Output of a DFT surrogate for real and hypothetical materials:

* Re3Ru on amorphous HfSiO4: ML-r2SCAN (remark: a learned potential made the glass) work of separation with slabs frozen at the interface geometry 1.34 J/m^2
* ScBi2SbWO10 (I-4): ML-HSE06 with spin-orbit coupling where it matters, averaged at 300 K, over all directions direction-averaged hole mass from HSE06 1.84 mₑ
* TiNi2B4 (Immm), (112) surface: ML-RPBE O adsorption energy (RPBE) -0.96 eV
* Ta<sub>2</sub>GeC<sub>3</sub> (Imm2), pair of Ta_Ge and Ge_Ta antisite defects, charge: 0: ML-r2SCAN formation energy of a pair of neighbouring anti-site defects 1.85 eV